Y-Cu-Ga compound Y2Cu2Ga [No. 127]; ML-r²SCAN; average interband ε₂ between 800 and 2500 nm 34.8
La-Zn-Ga compound La2Zn4Ga [No. 11]; ML-r²SCAN; average interband ε₂ between 800 and 2500 nm 43.4
BaTi6P2 (barium titanium phosphide) [No. 123]; ML-r²SCAN; average interband ε₂ between 800 and 2500 nm 31.5
Yb-Al compound Yb3Al8 [No. 71]; ML-r²SCAN; average interband ε₂ between 800 and 2500 nm 42.1
Dy15Zn21Co8Ag12Au14 [No. 12]; ML-r²SCAN; average interband ε₂ between 800 and 2500 nm 49.2
Al3V [Pm-3n]; ML-r²SCAN; average interband ε₂ between 800 and 2500 nm 30.3
Ni2Au2In [Imma]; ML-r²SCAN; average interband ε₂ between 800 and 2500 nm 33.3
Ga-Mg-Co compound Ga3Mg7Co4 [No. 12]; ML-r²SCAN; average interband ε₂ between 800 and 2500 nm 35.8